{"formula": "Rb4In3BSi2P8", "sg": "P21212", "xc": "ML-r²SCAN+rVV10, quasi-harmonic to first order", "mean linear thermal expansion at 300 K by r2SCAN [10⁻⁶/K]": 15.4}
{"formula": "GaMoTe2", "sg": "P1", "xc": "ML-r²SCAN+rVV10", "mean linear thermal expansion at 300 K [ppm/K]": 10.8}
{"formula": "Pd5PbAs", "sg": "P4/mmm", "xc": "ML-r²SCAN, quasi-harmonic to first order", "mean linear thermal expansion at 300 K by r2SCAN [10⁻⁶/K]": 14.4}
{"formula": "Ni16Ru7Rh", "sg": "Pmm2", "xc": "ML-r²SCAN, quasi-harmonic to first order", "mean linear thermal expansion at 300 K by r2SCAN [10⁻⁶/K]": 9.6}
{"formula": "Zn3Te", "sg": "Pm-3m", "xc": "ML-r²SCAN, quasi-harmonic to first order", "mean linear thermal expansion at 300 K by r2SCAN [10⁻⁶/K]": 28.9}
{"formula": "CuAgAu3", "sg": "C2/m", "xc": "ML-r²SCAN", "mean linear thermal expansion at 300 K [ppm/K]": 18.3}
{"formula": "Si3SbTeRu4Se3", "sg": "I222", "xc": "ML-r²SCAN", "mean linear thermal expansion at 300 K [ppm/K]": 6.9}
{"formula": "ZrTi2Mn", "sg": "P4/mmm", "xc": "ML-r²SCAN, quasi-harmonic to first order", "mean linear thermal expansion at 300 K by r2SCAN [10⁻⁶/K]": 9.0}
{"formula": "sodium metaborate", "sg": "R-3c", "xc": "ML-r²SCAN, quasi-harmonic to first order", "mean linear thermal expansion at 300 K by r2SCAN [10⁻⁶/K]": 22.6}
{"formula": "AcFeGe2", "sg": "Cmcm", "xc": "ML-r²SCAN, quasi-harmonic to first order", "mean linear thermal expansion at 300 K by r2SCAN [10⁻⁶/K]": 13.1}
{"formula": "Ta5Tl2TeS", "sg": "P-6", "xc": "ML-r²SCAN, quasi-harmonic to first order", "mean linear thermal expansion at 300 K by r2SCAN [10⁻⁶/K]": 10.2}
{"formula": "Sr21Tm3In8N8", "sg": "I4/mmm", "xc": "ML-r²SCAN", "mean linear thermal expansion at 300 K [ppm/K]": 13.6}
{"formula": "CuZn13", "sg": "C2/m", "xc": "ML-r²SCAN, quasi-harmonic to first order", "mean linear thermal expansion at 300 K by r2SCAN [10⁻⁶/K]": 21.5}
{"formula": "LaMg7Al8Co16", "sg": "Cmcm", "xc": "ML-r²SCAN, quasi-harmonic to first order", "mean linear thermal expansion at 300 K by r2SCAN [10⁻⁶/K]": 12.3}
{"formula": "V3Pd2Pt", "sg": "P4/mmm", "xc": "ML-r²SCAN", "mean linear thermal expansion at 300 K [ppm/K]": 10.4}
{"formula": "ZnInPTe", "sg": "R3m", "xc": "ML-r²SCAN+rVV10, quasi-harmonic to first order", "mean linear thermal expansion at 300 K by r2SCAN [10⁻⁶/K]": 6.0}
{"formula": "Ba2Ca2Bi2RuPt", "sg": "Amm2", "xc": "ML-r²SCAN", "mean linear thermal expansion at 300 K [ppm/K]": 14.6}
{"formula": "W11GeFe12", "sg": "P3", "xc": "ML-r²SCAN, quasi-harmonic to first order", "mean linear thermal expansion at 300 K by r2SCAN [10⁻⁶/K]": 6.9}
{"formula": "Ra3NiO4", "sg": "R-3", "xc": "ML-r²SCAN+U", "mean linear thermal expansion at 300 K [ppm/K]": 16.1}
{"formula": "SrIr6Si3As", "sg": "P-6m2", "xc": "ML-r²SCAN, quasi-harmonic to first order", "mean linear thermal expansion at 300 K by r2SCAN [10⁻⁶/K]": 7.5}
{"formula": "Zr3Pt4Ge4", "sg": "Immm", "xc": "ML-r²SCAN, quasi-harmonic to first order", "mean linear thermal expansion at 300 K by r2SCAN [10⁻⁶/K]": 9.6}
{"formula": "Dy3ZrN4", "sg": "Cmmm", "xc": "ML-r²SCAN, quasi-harmonic to first order", "mean linear thermal expansion at 300 K by r2SCAN [10⁻⁶/K]": 7.5}
{"formula": "MnHf2Ga3", "sg": "P-3m1", "xc": "ML-r²SCAN, quasi-harmonic to first order", "mean linear thermal expansion at 300 K by r2SCAN [10⁻⁶/K]": 13.0}
{"formula": "Cu2SiSe2Te", "sg": "Cmc21", "xc": "ML-r²SCAN, quasi-harmonic to first order", "mean linear thermal expansion at 300 K by r2SCAN [10⁻⁶/K]": 11.0}
{"formula": "BaCaLa2Te2F6", "sg": "Cm", "xc": "ML-r²SCAN, quasi-harmonic to first order", "mean linear thermal expansion at 300 K by r2SCAN [10⁻⁶/K]": 17.0}
{"formula": "Ta4Nb2GePt", "sg": "Pmma", "xc": "ML-r²SCAN", "mean linear thermal expansion at 300 K [ppm/K]": 6.7}
{"formula": "Yb2Mn3Al19Cr8Pd6", "sg": "I4/mmm", "xc": "ML-r²SCAN", "mean linear thermal expansion at 300 K [ppm/K]": 12.6}
{"formula": "Cr2InC", "sg": "P63/mmc", "xc": "ML-r²SCAN", "mean linear thermal expansion at 300 K [ppm/K]": 10.2}
{"formula": "Y2B6Pd6Ru3", "sg": "Fm-3m", "xc": "ML-r²SCAN, quasi-harmonic to first order", "mean linear thermal expansion at 300 K by r2SCAN [10⁻⁶/K]": 8.6}
{"formula": "HfMn6Ge6", "sg": "P6/mmm", "xc": "ML-r²SCAN", "mean linear thermal expansion at 300 K [ppm/K]": 12.1}
{"formula": "Li2ZnW2Si3N8", "sg": "P63/mmc", "xc": "ML-r²SCAN+rVV10, quasi-harmonic to first order", "mean linear thermal expansion at 300 K by r2SCAN [10⁻⁶/K]": 6.3}
{"formula": "TmVO4", "sg": "I41/amd", "xc": "ML-r²SCAN, quasi-harmonic to first order", "mean linear thermal expansion at 300 K by r2SCAN [10⁻⁶/K]": 3.7}